These calculated values have been blurred a little, so none is exact.

Entry for F-43m CdSe(100) on I4/m Ga2Te5(121): approximate r2SCAN+rVV10 with HSE06 band edges hole barrier from CdSe into Ga2Te5 = -0.01 eV.
The short answer is that the approximate r2SCAN+rVV10 with HSE06 band edges hole barrier from HfO2 into RbSmO2 for the tetragonal HfO2(101)/RbSmO2(0001) heterojunction (remark: 4f levels left out) is about -4.99 eV.
Checked the approximate r2SCAN+rVV10 with HSE06 band edges hole barrier from TiO2 into InGaP2 for the TiO2(112) (I41/amd)/InGaP2(112) [zincblende (110)] heterojunction and got about -2.3 eV.
For the HfGeTe4(010)/SnS(100) heterojunction, the hole barrier from HfGeTe4 into SnS at the approximate r2SCAN+rVV10 with HSE06 band edges level of theory is about 0.2 eV.
Applied to the BaMg2P2(0001)/BaAgSb(0001) heterojunction, approximate r2SCAN+rVV10 with HSE06 band edges gives the hole barrier from BaMg2P2 into BaAgSb as -1.94 eV.
The approximate r2SCAN+rVV10 with HSE06 band edges value of the hole barrier from CuGaTe2 into RbHoS2 for the CuGaTe2(110)/RbHoS2(10-14) heterojunction (remark: 4f levels left out) is 1.1 eV.
Modelling the Au2O3(110)/DyCl3(010) heterojunction (remark: 4f levels left out) with approximate r2SCAN+rVV10 with HSE06 band edges, one finds that the hole barrier from Au2O3 into DyCl3 is 1.35 eV.
Checked the approximate r2SCAN+rVV10 with HSE06 band edges hole barrier from BaCO3 into RbLuSe2 for the BaCO3(100)/RbLuSe2(10-14) heterojunction and got about -2.59 eV.
At the approximate r2SCAN+rVV10 with HSE06 band edges level, the hole barrier from Te4O9 into BN for R-3 Te4O9(0001) on P63/mmc BN(0001) is -0.3 eV.
Modelling the Ta2O5(110)/LiBr(100) heterojunction with approximate r2SCAN+rVV10 with HSE06 band edges, one finds that the hole barrier from Ta2O5 into LiBr is about -1.01 eV.
The predicted hole barrier from Li3NbO4 into ErAuSn for the Li3NbO4(110)/ErAuSn(110) heterojunction (remark: 4f levels left out), using approximate r2SCAN+rVV10 with HSE06 band edges, is about -4.92 eV.
